Estimates for ideal, clean interfaces

Q: What does ML-r2SCAN+rVV10 give for Pm-3m ScPt(110) on C2/m Pt3Si(10-1)?
A: The ideal work of separation is 3.55 J/m2.

Task: estimate the ML-r2SCAN+rVV10 result for a film of ZrSiO4(110) (I41/amd) on GaO2H(100) (Pnma).
Answer: ideal work of separation 1.24 J/m2

Q: What does ML-r2SCAN+rVV10 give for a film of ErMg(110) (Pm-3m) on Ag(111) (Fm-3m)?
A: The ideal work of separation is 2.3 J/m2.

Q: What does ML-r2SCAN+rVV10 give for a film of MnO2(101) (P42/mnm) on Mg4Nb2O9(0001) (P-3c1)?
A: The ideal work of separation is 1.2 J/m2.